ML-r2SCAN+rVV10 with HSE06 band edges predicts that As2O5(101)/HfSiO4(110) has a valence offset (film less substrate) of 0.32 eV. ML-r2SCAN+rVV10 with HSE06 band edges gives ScTaO4(010)/RbI(100) a valence offset (film less substrate) of -1.34 eV. ML-r2SCAN+rVV10 with HSE06 band edges predicts that Cu3TaSe4(110)/BaSrTi2O6(100) [perovskite (110)] has a valence offset (film less substrate) of 2.21 eV. ML-r2SCAN+rVV10 with HSE06 band edges gives AlSb(110)/BaSnO3(100) a valence offset (film less substrate) of 2.87 eV. ML-r2SCAN+rVV10 with HSE06 band edges predicts that cubic GeTe(100)/ScAlN2(110) [wurtzite (10-10)] has a valence offset (film less substrate) of 2.58 eV. ML-r2SCAN+rVV10 with HSE06 band edges predicts that Rb2O(111)/hexagonal Si3N4(0001) has a valence offset (film less substrate) of -0.28 eV. ML-r2SCAN+rVV10 with HSE06 band edges gives Cu2CdSnTe4(001)/hexagonal MoTe2(0001), coincidence cell 2 a valence offset (film less substrate) of 0.59 eV. ML-r2SCAN+rVV10 with HSE06 band edges gives CaNb2O4(100)/AlGaAs2(100) [zincblende (110)] a valence offset (film less substrate) of 0.76 eV. ML-r2SCAN+rVV10 with HSE06 band edges gives RbTmS2(10-14)/Al5C3N(0001) (remark: 4f levels left out) a valence offset (film less substrate) of -0.84 eV. ML-r2SCAN+rVV10 with HSE06 band edges gives cubic CsPbBr3(100)/Bi2Al4O9(001), coincidence cell 2 a valence offset (film less substrate) of 2.15 eV. ML-r2SCAN+rVV10 with HSE06 band edges gives Cmcm KCuO2(010) on F-43m ZnSe(110) a valence offset (film less substrate) of 1.24 eV. ML-r2SCAN+rVV10 with HSE06 band edges gives rhombohedral LaAlO3(11-20)/CdSnP2(101) a valence offset (film less substrate) of -2.74 eV.